Crystal & Symmetry & Method & Electron effective mass [m₀] \\
\hline
Na$_{2}$ThSb$_{2}$ & P-3m1, No. 164 & ML-r2SCAN+rVV10 & 0.77 \\
KLi2Bi & Pmmn & ML-r2SCAN+rVV10 & 0.156 \\
BiSbSeS2 & Pnma & ML-DFT (r2SCAN) & 0.33 \\
C$_{10}$H$_{20}$N$_{6}$NiSe$_{8}$S$_{2}$ & P-1, No. 2 & ML-r2SCAN+rVV10 & 3.6 \\
Li$_{2}$LaBiSe$_{4}$ & P2/m, No. 10 & ML-r2SCAN+rVV10 & 0.38 \\
SrSb2S4 & Cmcm & ML-r2SCAN+rVV10 & 0.248 \\
SrGeF6 & C2 & ML-DFT (r2SCAN) & 0.66 \\
In$_{2}$CeBr$_{2}$Cl$_{4}$ & C2/m, No. 12 & ML-r2SCAN+U & 48 \\
TlAu(IO$_{3}$)$_{4}$ & C2, No. 5 & ML-DFT (r2SCAN) & 5.1 \\
C20Mg20N2O8Zn & P-1 & ML-r2SCAN+rVV10 & 1.48 \\
C$_{9}$H$_{12}$N$_{4}$O$_{3}$ & P-1, No. 2 & ML-r2SCAN+rVV10 & 6.9 \\
Tb$_{2}$CoGe$_{4}$O$_{12}$ & P-1, No. 2 & ML-DFT (r2SCAN) & 0.43 \\